Machine-learning estimates, not calculations

When Im-3m Ta(100) on Fm-3m Co2MnSi(110) is calculated with ML-r2SCAN+rVV10, the work of separation is 4.24 J/m2.
When F-43m CdTe(110) on Fm-3m LiBr(110) is calculated with ML-r2SCAN+rVV10, the work of separation is 0.23 J/m2.